Estimated by a model fitted to DFT

[ML-estimated r²SCAN+rVV10] Al(111)/Pt-ended PtCoO2(0001) (delafossite type) interface (remark: this method has passed no lab check, and failed one on pairs that react): work of separation (WoS) = 5.79 J m⁻²
[ML-estimated r²SCAN+rVV10] Pm-3m YbIn(111) on P63/mmc Ru(0001): work of interfacial separation = 3 J m⁻²
[ML-estimated r²SCAN+rVV10] Fm-3m KBr(100) on P63/mmc GaSe(0001): work of interfacial separation = 0.2 J m⁻²
[ML-estimated r²SCAN+rVV10] YH2(110)/NiSi2(111): work of interfacial separation = 1.97 J m⁻²
[ML-estimated r²SCAN+rVV10] β-Co(111)/CaCl2(010) (remark: this method failed a lab check: work of separation): work of interfacial separation = 0.71 J m⁻²
[ML-estimated r²SCAN+rVV10] K(110)/Mo2N(001) (anti-anatase type) interface (remark: this method has passed no lab check, and failed one on pairs that react): work of separation (WoS) = 0.82 J m⁻²
[ML-estimated r²SCAN+rVV10] BaPd(010)/InNbO4(010) (remark: this method failed a lab check: work of separation): work of interfacial separation = 1.4 J m⁻²
[ML-estimated r²SCAN+rVV10] Tl(0001)/RuO2(100) (rutile type) interface (remark: this method has passed no lab check, and failed one on pairs that react): work of separation (WoS) = 1.15 J m⁻²
[ML-estimated r²SCAN+rVV10] Pt2Ge3(100)/NdMg2(111): work of interfacial separation = 3.12 J m⁻²
[ML-estimated r²SCAN+rVV10] Ni3C(01-12)/SrCaGe(100) (remark: this method failed a lab check: work of separation): work of interfacial separation = 2.26 J m⁻²
[ML-estimated r²SCAN+rVV10] Pm-3m PdCu3(100) on Cmcm YGe(010): work of interfacial separation = 2.84 J m⁻²
[ML-estimated r²SCAN+rVV10] t-HfO2(101)/Ca3SnO(100): work of interfacial separation = 1.2 J m⁻²
[ML-estimated r²SCAN+rVV10] Co2MnGa(111)/Au(100): work of interfacial separation = 3.3 J m⁻²
[ML-estimated r²SCAN+rVV10] Na(110) on LaPO4(001) (monazite structure) (remark: this method failed a lab check: a work of adhesion's change between two substrates): work of separation (WoS) = 0.65 J m⁻²
[ML-estimated r²SCAN+rVV10] R-3m Al4C3(0001) on Fm-3m LiI(111): work of interfacial separation = 0.37 J m⁻²
[ML-estimated r²SCAN+rVV10] Fd-3m SrPd2(111) on P63/mmc Ti2InN(0001): work of interfacial separation = 2.72 J m⁻²
[ML-estimated r²SCAN+rVV10] P6422 TaSi2(10-10) on Fm-3m LiBr(110) (remark: this method failed a lab check: work of separation): work of interfacial separation = 0.73 J m⁻²
[ML-estimated r²SCAN+rVV10] Fm-3m PrH2(110) on I-42d CuInS2(110) (remark: this method failed a lab check: work of separation): work of interfacial separation = 1.67 J m⁻²
[ML-estimated r²SCAN+rVV10] Pt(110)/HoHg(110): work of interfacial separation = 4.53 J m⁻²
[ML-estimated r²SCAN+rVV10] TaNi3(010)/HoHg(100): work of interfacial separation = 3.9 J m⁻²
[ML-estimated r²SCAN+rVV10] RuO2(110)/ScNiBi(110) (remark: this method failed a lab check: work of separation): work of interfacial separation = 2.61 J m⁻²
[ML-estimated r²SCAN+rVV10] R-3 CrI3(0001) on P63/mmc GaS(0001): work of interfacial separation = 0.2 J m⁻²
[ML-estimated r²SCAN+rVV10] Hf(0001)/In2O3(01−12) (corundum structure) interface (remark: this method failed a lab check: a work of adhesion's change between two substrates): work of separation (WoS) = 4.94 J m⁻²
[ML-estimated r²SCAN+rVV10] Co(0001)/Mo2C(111) (ζ-Fe2N type) interface (remark: this method has passed no lab check, and failed one on pairs that react): work of separation (WoS) = 3.59 J m⁻²
[ML-estimated r²SCAN+rVV10] Bi2Ru2O7(110)/Ni(100): work of interfacial separation = 2.54 J m⁻²
[ML-estimated r²SCAN+rVV10] P63/mmc Ru(0001) on Immm V3B4(001): work of interfacial separation = 5.27 J m⁻²
[ML-estimated r²SCAN+rVV10] Sr3V2O8(01-12)/AlP(110): work of interfacial separation = 1.52 J m⁻²
[ML-estimated r²SCAN+rVV10] InN(11-20)/Ag3AsS3(11-20): work of interfacial separation = 1.03 J m⁻²
[ML-estimated r²SCAN+rVV10] Hf2Te(001)/SrMg2N2(0001) (remark: this method failed a lab check: work of separation): work of interfacial separation = 1.08 J m⁻²
[ML-estimated r²SCAN+rVV10] Rh(110)/ZrIr3(100): work of interfacial separation = 5.22 J m⁻²
[ML-estimated r²SCAN+rVV10] MnIr(101)/W2C(010): work of interfacial separation = 4.51 J m⁻²
[ML-estimated r²SCAN+rVV10] Cu(111)/LaPO4(001) (monazite type) interface (remark: this method failed a lab check: a work of adhesion's change between two substrates): work of separation (WoS) = 0.71 J m⁻²